Machine-learning estimates, not calculations

Task: estimate the ML-estimated r2SCAN result for interstitially diffusing N carrying total charge +1 in In2O3 in Ia-3 (bixbyite).
Answer: migration enthalpy 1.71 eV

Q: What does surrogate r2SCAN give for mobile interstitial Al [+3] in ZrO2 in P21/c (monoclinic)?
A: The hopping barrier for long-range diffusion is 2.17 eV.

Q: What does ML-predicted r2SCAN give for the 0 state of interstitial Ru atoms in HfO2 (polar orthorhombic)?
A: The rate-limiting migration barrier is 1.8 eV.

Q: What does surrogate r2SCAN give for Te_O with a neighbouring V_O, q = +2 in Y2O3 (bixbyite)?
A: The diffusion barrier is 2.21 eV.

Task: estimate the ML-predicted r2SCAN result for the +3 state of the interstitial Mn atom in Cu2O in Pn-3m (cuprite).
Answer: activation energy for migration 0.69 eV

Q: What does surrogate r2SCAN give for Te(O) diffusing via V(O) carrying total charge +2 in α-quartz SiO2?
A: The kinetic barrier to long-range diffusion is 4.14 eV.

Q: What does ML-estimated HSE06 give for the W_Si-V_Si pair carrying total charge -1 in SiC in P63mc (4H)?
A: The long-range migration barrier is 4.02 eV.

Q: What does ML-r2SCAN give for the interstitial Bi atom with charge 0 in β-Si3N4?
A: The migration energy is 0.3 eV.